orthorhombic PtCuZn₂ in Pmmn, no. 59
functional: ML-r²SCAN
rigidity modulus: 43.4 GPa

SiO₂ (101) [P4₁2₁2] deposited on trigonal Te (10-10)
functional: ML-r2SCAN+rVV10 with HSE06 band edges
band offset VBM(SiO₂) − VBM(Te): -4.11 eV

a-Al₀.₄₁Nb₀.₂₄B₀.₂Si₀.₁₅O₁.₈₁₅
functional: ML-r2SCAN with HSE06's shift
remark: a learned potential made the glass; this method failed a lab check
estimated Tauc band gap: 4.54 eV

tetragonal Sr₈Cd in I4/mmm, no. 139
functional: ML-r2SCAN+rVV10
bulk modulus K: 13.4 GPa